1. Rb5Na3Li2Os10O40 (space group P21/c): ML-r²SCAN effective mass of holes 27.5 m0
2. orthorhombic CuLiIn₂Br₄ (space group Fddd): ML-r2SCAN+rVV10 effective mass of holes 1.54 m0
3. rhombohedral HfLi₆K₂Te₆ (space group R3̄): ML-r2SCAN+rVV10 effective mass of holes 0.68 m0
4. trigonal ordered W₁.₅Mo₀.₅S₇ (space group P3m1): ML-r2SCAN+rVV10 effective mass of holes 1.80 m0
5. orthorhombic Ce₂CS₃Cl (space group Cmmm): ML-r²SCAN effective mass of holes 11.7 m0
6. triclinic C₇H₈O₉PbS (space group P1̄): ML-r2SCAN+rVV10 effective mass of holes 6.1 m0
7. tetragonal Zn₄Al₂Ta₂Sb₂S₆O₃₅ (space group I4̄2d): ML-r²SCAN effective mass of holes 11.0 m0
8. monoclinic Bi₄OTe₃IF₃ (space group Cm): ML-r2SCAN+rVV10, averaged at 300 K avg. m_h* 0.59 m0